Estimated by a model fitted to DFT

With ML-predicted r2SCAN+rVV10, we obtain for the SrNb₂O₆(010) (P2₁/c)/Ga₂AsP(100) (P4̄m2) [zincblende (110)] interface a work of separation of 0.61 J/m².
With ML-predicted r2SCAN+rVV10, we obtain for the Ru₂Si(100) (Pnma)/PdP₂O₆(210) (Pmna) interface (remark: this method failed a lab check: work of separation) a work of separation of 2.19 J/m².
With ML-predicted r2SCAN+rVV10, we obtain for the SrMg(100) (Pm3̄m)/Hf₂Si(001) (I4/mcm) interface a work of separation of 2.23 J/m².
With ML-predicted r2SCAN+rVV10, we obtain for the Ti₃AlC₂(0001) (P6₃/mmc)/NiSi₂(110) (Fm3̄m) interface a work of separation of 4.22 J/m².
Calculations on the Sc₅Ge₃(101̄0) (P6₃/mcm)/TiTc(111) (Pm3̄m) interface with ML-predicted r2SCAN+rVV10 yield a work of separation of 3.89 J/m².
Calculations on the C(0001) (P6₃/mmc)/Pd₁₃Te₃(111) (Fd3̄m) interface with ML-predicted r2SCAN+rVV10 yield a work of separation of 0.78 J/m².
Calculations on the Hf₃AlN(001) (Cmcm)/Ta(110) (Im3̄m) interface with ML-predicted r2SCAN+rVV10 yield a work of separation of 3.8 J/m².
With ML-predicted r2SCAN+rVV10, we obtain for the GdScO₃(001) (Pnma)/LaCrO₃(001) (Pnma) interface a work of separation of 3.29 J/m².
With ML-predicted r2SCAN+rVV10, we obtain for the CoGe(001) (C2/m)/MnPt(001) (P4/mmm) interface a work of separation of 4.2 J/m².
With ML-predicted r2SCAN+rVV10, we obtain for Pnma IrSi(010) on Cmcm NbB(010) a work of separation of 4.27 J/m².
Calculations on the Fe(110) (Im3̄m)/RuO₂(110) (P4₂/mnm) interface with ML-predicted r2SCAN+rVV10 yield a work of separation of 3.36 J/m².
Calculations on the ZnTe(100) (F4̄3m)/LaOS(201) (Cmce) interface with ML-predicted r2SCAN+rVV10 yield a work of separation of 0.66 J/m².
Calculations on the NbAu₂(101̄1) (P6/mmm)/ZrO₂(110) (Pca2₁) interface with ML-predicted r2SCAN+rVV10 (remark: this method failed a lab check: work of separation) yield a work of separation of 1.9 J/m².
With ML-predicted r2SCAN+rVV10, we obtain for the Ta₂B(001) (I4/mcm)/BiSe₂(100) (C2/m) interface (remark: this method failed a lab check: work of separation) a work of separation of 3.28 J/m².
Calculations on the PtSb(101̄1) (P6₃/mmc)/TiN(100) (Fm3̄m) interface with ML-predicted r2SCAN+rVV10 yield a work of separation of 1.94 J/m².
With ML-predicted r2SCAN+rVV10, we obtain for the YSi(111) (Cmcm)/HfH₂(101) (I4/mmm) interface a work of separation of 1.91 J/m².
Calculations on Pm-3m MgPd(100) on P63/mmc Ti3SiC2(10-12) with ML-predicted r2SCAN+rVV10 yield a work of separation of 3.3 J/m².
With ML-predicted r2SCAN+rVV10, we obtain for the Bi(011̄5) (R3̄m)/CaIn₂P₂(101̄0) (P6₃/mmc) interface (remark: this method failed a lab check: work of separation) a work of separation of 0.49 J/m².
Calculations on the CuAl₂(211) (I4/mcm)/Cu₂GeTe₃(121) (Imm2) interface with ML-predicted r2SCAN+rVV10 yield a work of separation of 1.27 J/m².
Calculations on the RuO₂(101) (P4₂/mnm)/TiH₂(101) (I4/mmm) interface with ML-predicted r2SCAN+rVV10 yield a work of separation of 4.28 J/m².
With ML-predicted r2SCAN+rVV10, we obtain for the MgNb₂O₆(100) (Pbcn)/ZrO₂(210) (Pca2₁) interface a work of separation of 2.07 J/m².
Calculations on the Hf₅Te₄(100) (I4/m)/YPtSb(110) (F4̄3m) interface with ML-predicted r2SCAN+rVV10 (remark: this method failed a lab check: work of separation) yield a work of separation of 1.2 J/m².
Calculations on the CoSi(110) (P2₁3)/Mo₃B₂(201) (P4/mbm) interface with ML-predicted r2SCAN+rVV10 yield a work of separation of 3.94 J/m².
With ML-predicted r2SCAN+rVV10, we obtain for Pm-3m MgAg(111) on Pm-3m HfIr3(100) a work of separation of 3.71 J/m².
Calculations on P42/mnm TaO2(110) on Pm-3m LaSn3(111) with ML-predicted r2SCAN+rVV10 yield a work of separation of 1.2 J/m².
With ML-predicted r2SCAN+rVV10, we obtain for the Al(110) (Fm3̄m)/Ca₃BiN(110) (Pm3̄m) interface (remark: this method failed a lab check: work of separation) a work of separation of 1.66 J/m².
With ML-predicted r2SCAN+rVV10, we obtain for Fm-3m Ir(110) on P42/mnm TaO2(101) a work of separation of 3.69 J/m².
With ML-predicted r2SCAN+rVV10, we obtain for the HoTl(110) (Pm3̄m)/Zr₃O(101̄1) (R3̄c) interface a work of separation of 2.63 J/m².
Calculations on the Na(110) (Im3̄m)/RbLaSe₂(0001) (R3̄m) interface with ML-predicted r2SCAN+rVV10 (remark: this method failed a lab check: work of separation) yield a work of separation of 0.38 J/m².
Calculations on the CaSnO₃(101̄4) (R3̄)/YScO₃(001) (Pnma) interface with ML-predicted r2SCAN+rVV10 yield a work of separation of 2.46 J/m².
With ML-predicted r2SCAN+rVV10, we obtain for the TiW(100) (Fd3̄m) [bcc (100)]/RbNdSe₂(0001) (R3̄m) interface (remark: this method failed a lab check: work of separation) a work of separation of 0.36 J/m².
With ML-predicted r2SCAN+rVV10, we obtain for the AgCuS(010) (Cmcm)/BaHfN₂(001) (P4/nmm) interface a work of separation of 0.65 J/m².